Neither calculated nor measured, every value below is a machine-learned model's estimate of what the named method would find. Some random noise has been added.

At the ML-r2SCAN level, the relaxed work of adhesion for Pd(111) deposited over H at an areal density of 6.6 nm^-2 on Zr-ended ZrB2(0001) (aluminium diboride structure) (remark: not checked against measurements) is 3.5 J/m².
For NiAl(110) on Ti-ended TiB2(0001) (aluminium diboride structure) with an amount of Cl equivalent to 3/4 ML trapped beneath the film (remark: this method has passed no lab check, and failed one on pairs that react), the impurity-modified work of separation expected from ML-r2SCAN+rVV10 is 0.7 J/m2.
For an overlayer of In(101) on tetragonal zirconia-type ZrO2(101) with 2.6e14 Zr atoms per square centimetre at the buried interface (remark: not checked against measurements), the ML-r2SCAN relaxed separation work is 0.6 J/m².
The entry for the Hf(0001)/Mo-ended A15-type Mo3Si(110) interface with 5.0 atoms/nm² of F (remark: not checked against measurements) records the ML-r2SCAN interfacial work of separation (both surfaces relaxed, impurity retained by the one that binds it more strongly) as 2.6 J/m2.
If you need the relaxed work of separation (cost per unit area of detaching the film, with the impurity on the more favourable face) for a layer of CuZn(110) on a substrate of Ni2B(101) (CuAl2 structure) with N at an areal density of 10.5 nm^-2 sandwiched between them (remark: this method has passed no lab check, and failed one on pairs that react), ML-r2SCAN+rVV10 gives 1.7 J/m².
If ML-r2SCAN+rVV10 is used for Nb(110) on orthorhombic perovskite-type LaScO3(010) with an amount of Cl equivalent to 2/3 ML where the two meet (remark: this method failed a lab check: a work of adhesion's change between two substrates), the resulting relaxed work of separation is 0.73 J/m2.
When the Sn(100)-on-SrO(110) (rock salt structure) interface carrying C at an areal density of 11.6 nm^-2 (remark: this method failed a lab check: a work of adhesion's change between two substrates) is treated with ML-r2SCAN+rVV10, the work of separation (relaxed, with the impurity staying on whichever surface gives the lower energy) is 0.26 J/m².
For an interface holding 0.12 ML of Cl between Os(0001) and Ga2O3(100) (β-gallia structure) (remark: this method failed a lab check: a work of adhesion's change between two substrates), the ML-r2SCAN+rVV10 work of separation is 0.34 J/m².
With exchange and correlation described by ML-r2SCAN, the film-substrate work of separation (including relaxation, with the impurity remaining on the surface where it is more stable) for the Sb(0001)/MoO2(010) (tugarinovite structure) interface after the addition of 5.6e14 atoms/cm² of F (remark: not checked against measurements) is about 0.16 J/m².
Our ML-r2SCAN+rVV10 estimate of the relaxed adhesion energy (work per area to split the interface, minimized over which surface keeps the impurity) for the Tl(0001)/NbB(111) (CrB structure) interface after the addition of N at 3.6 atoms per nm² (remark: this method has passed no lab check, and failed one on pairs that react) is 1.1 J/m².
The work of adhesion (energy per area to part the interface into relaxed surfaces, leaving the impurity where the energy is lower) for Cu(001) deposited over 3.5e14 atoms/cm² of O on SnO2(110) (rutile structure) (remark: not checked against measurements), according to ML-r2SCAN, is about 1.2 J/m².
Method: ML-r2SCAN; property: relaxed interfacial work of separation; structure: a layer of Ca(001) on a substrate of B-ended ZrB2(0001) (aluminium diboride structure) with 1.3e15 atoms/cm² of O sandwiched between them (remark: not checked against measurements); value: 0.13 J/m2.
We consider Ni(111) on monoclinic tungsten trioxide-type WO3(010) with F at an areal density of 4.5 nm^-2 where the two meet (remark: this method failed a lab check: a work of adhesion's change between two substrates), for which the ML-r2SCAN+rVV10 relaxed interfacial work of separation is 1.17 J/m2.
Density functional theory with ML-r2SCAN+rVV10 puts the relaxed separation work for Ag(111) in contact with X1 oxyorthosilicate-type La2SiO5(-101) across an interface containing 8.3e14 atoms/cm² of S (remark: this method failed a lab check: a work of adhesion's change between two substrates) at 0.6 J/m2.
Here the work of separation for the Co(0001)/X1 oxyorthosilicate-type La2SiO5(100) interface with F at 5.7 atoms per nm² (remark: this method failed a lab check: a work of adhesion's change between two substrates) is given by ML-r2SCAN+rVV10 as about 0.77 J/m².
For the Ir(111)/ruthenium diboride-type RuB2(110) stack with 9.1 P atoms per square nanometre between the layers (remark: not checked against measurements), the ML-r2SCAN work of separation after relaxation is about 1.8 J/m2.
With exchange and correlation described by ML-r2SCAN+rVV10, the relaxed separation work for the Pd(001)/MoO2(-101) (tugarinovite structure) stack with 6.8e14 atoms/cm² of Cl between the layers (remark: this method has passed no lab check, and failed one on pairs that react) is about 0.5 J/m2.
